Estimates, from a fitted model

# ML-estimated E_g [eV]
Dy3In11Ag2SeS21: 1.78
Eu0.02Sr0.98Se: 3.74
Mn0.47Zn0.53GeN2: 2.65
Tl1.92Ag0.08HgGeTe4: 0.57
ZnO0.4Te0.6: 1.51
Ca0.7Sr0.3Br2 (space group P4/n): 6.28
In4Si3O12 (space group R-3): 4.56
Ho9Al3Fe4Se22: 1.08
PrFe3B4O12: 2.58
ordered TlTe0.5Se1.5: 1.13
AuCl0.9Br2.1 (space group P21/c): 1.72
KCuHgGeSe4: 1.44
NaGd2Ag3Se5: 1.61
Tl2MnSnSe4: 1.16
MgS2SeTi: 0.96
Ho3In5Se12: 1.42
GeTe0.36Se0.64: 0.67
Cu2CdGeS0.09Se3.91: 1.27
Gd1.6Sm0.4S3: 2.09
Ir0.98Ru0.02P2: 0.99
MoSe1.48S0.52: 1.64
Cu2ZnSn0.6Ge0.4S4: 1.69
Mo0.05Ti0.95S2: 0.68
Hf0.9Te0.1I3: 1.40